Estimated by a model fitted to DFT

estimated r2SCAN+rVV10 run on film of GST124(0001) [R-3m] on zirconia(110) [Fm-3m] finished: work of separation = 0.45 J/m²
estimated r2SCAN+rVV10 run on Ag(111) on RhSi(001) (FeSi structure) (remark: this method has passed no lab check, and failed one on pairs that react) finished: work of separation = 2.12 J/m²
estimated r2SCAN+rVV10 run on film of yttrium monosilicide (001) [Cmcm] on platinum silicide (101) [Pnma] finished: work of separation = 2.37 J/m²
estimated r2SCAN+rVV10 run on P6/mmm HfB2(11-20) on Fd-3m Ge(111) (remark: this method failed a lab check: work of separation) finished: work of separation = 2.81 J/m²
estimated r2SCAN+rVV10 run on I4/mmm K2MgH4(001) on P63/mmc WS2(0001) finished: work of separation = 0.29 J/m²
estimated r2SCAN+rVV10 run on film of PtCoO2(01-12) [R-3m] on palladium monosilicide (111) [Pnma] finished: work of separation = 2.74 J/m²
estimated r2SCAN+rVV10 run on film of copper aluminum oxide (01-12) [R-3m] on HgCdTe2(001) [P-4m2] [zincblende (100)] finished: work of separation = 0.37 J/m²
estimated r2SCAN+rVV10 run on film of tantalum diboride (10-11) [P6/mmm] on ZrIr3(100) [Pm-3m] finished: work of separation = 5.17 J/m²
estimated r2SCAN+rVV10 run on lead(111) coating on zirconia(001) (tetragonal zirconia type) (remark: this method failed a lab check: a work of adhesion's change between two substrates) finished: work of separation = 0.44 J/m²
estimated r2SCAN+rVV10 run on film of Ir3Si4(100) [Pnma] on calcium oxide (100) [Fm-3m] (remark: this method failed a lab check: work of separation) finished: work of separation = 1.11 J/m²
estimated r2SCAN+rVV10 run on film of Pd7Se2(001) [P2_1/c] on beryllium telluride (110) [F-43m] (remark: this method failed a lab check: work of separation) finished: work of separation = 1.16 J/m²
estimated r2SCAN+rVV10 run on P4/nmm InBi(102) on R-3c Fe2O3(01-12) (remark: this method failed a lab check: work of separation) finished: work of separation = 0.67 J/m²
estimated r2SCAN+rVV10 run on film of platinum(110) [Fm-3m] on calcium(100) [Fm-3m] finished: work of separation = 4.12 J/m²
estimated r2SCAN+rVV10 run on film of V6Si5(110) [Ibam] on trititanium aluminide (10-10) [P6_3/mmc] finished: work of separation = 4.09 J/m²
estimated r2SCAN+rVV10 run on film of lead fluoride (111) [Fm-3m] on gallium(II) sulfide (0001) [P6_3/mmc] finished: work of separation = 0.25 J/m²
estimated r2SCAN+rVV10 run on film of cobalt(10-10) [P6_3/mmc] on platinum silicide (100) [Pnma] finished: work of separation = 3.51 J/m²
estimated r2SCAN+rVV10 run on film of manganese antimonide (10-11) [P6_3/mmc] on sodium sulfide (111) [Fm-3m] (remark: this method failed a lab check: work of separation) finished: work of separation = 0.57 J/m²
estimated r2SCAN+rVV10 run on film of gold(100) [Fm-3m] on Ti4O5(001) [I4/m] finished: work of separation = 2.09 J/m²
estimated r2SCAN+rVV10 run on film of PdHg(101) [P4/mmm] on niobium ditelluride (20-1) [C2/m] finished: work of separation = 0.97 J/m²
estimated r2SCAN+rVV10 run on film of indium antimonide (110) [F-43m] on RbDyO2(10-11) [R-3m] finished: work of separation = 0.79 J/m²
estimated r2SCAN+rVV10 run on Fd-3m LaMg2(111) on P6/mmm YSi2(10-11) finished: work of separation = 1.96 J/m²
estimated r2SCAN+rVV10 run on film of dihafnium sulfide (10-10) [P6_3/mmc] on ZrPtGe(001) [Pnma] finished: work of separation = 2.83 J/m²
estimated r2SCAN+rVV10 run on film of Co2FeAl(100) [Fm-3m] on potassium hexafluorosilicate (111) [Fm-3m] (remark: this method failed a lab check: work of separation) finished: work of separation = 0.26 J/m²
estimated r2SCAN+rVV10 run on film of sodium lutetium sulfide (10-14) [R-3m] on aluminum arsenide (100) [F-43m] finished: work of separation = 1.04 J/m²